Formula & Space group & Method & Remark & Highest phonon wavenumber at q = 0 (without LO–TO splitting) [cm-1] \\
\hline
Ca2Ag2InV3O12 & Cc & ML-hybrid DFT (HSE06) & without LO-TO splitting & 931 \\
GaCrMoO6 & I-4 & ML-r2SCAN+U & without LO-TO splitting & 836 \\
Pr2Ni2O5 & Pnma & ML-DFT (r2SCAN) & without LO-TO splitting & 650 \\
CrNa$_2$O$_4$ & P4$_1$22 & ML-r2SCANh & without LO-TO splitting & 975 \\
K$_3$O$_{10}$Rb$_3$Re$_2$ & P$\bar{1}$ & ML-r2SCAN0 & without LO-TO splitting & 935 \\
Na4Cr3Re3Ag2O18 & P21/c & ML-r2SCAN+U & without LO-TO splitting & 871 \\
Cl$_5$Dy$_3$Se$_2$ & Pnma & ML-DFT (r2SCAN) & without LO-TO splitting & 273 \\
Sr2SiO4 & Fd-3m & ML-r2SCAN+U & without LO-TO splitting & 833 \\
BiGa7Ti8F48 & P-1 & ML-r2SCAN+U+rVV10 & without LO-TO splitting & 687 \\
rhombohedral RbLiAl2Cl8 & R-3, No. 148 & ML-r2SCAN+rVV10 & without LO-TO splitting & 524 \\
La4Nb3Bi4As3O25 & Pmm2 & ML-DFT (PBEsol) & without LO-TO splitting & 852 \\
FeLaO$_4$Sr & P4/nmm & ML-r2SCAN+U & without LO-TO splitting & 682 \\
GeMnNi & P3m1 & ML-DFT (r2SCAN) & without LO-TO splitting & 267 \\
CsHfN$_3$ & P$\bar{1}$ & ML-hybrid DFT (HSE06) & without LO-TO splitting & 1649 \\
YbZn & Pm$\bar{3}$m & ML-DFT (r2SCAN) & without LO-TO splitting & 130 \\
GeSe$_6$V$_2$ & C2/m & ML-r2SCAN+rVV10 & without LO-TO splitting & 320 \\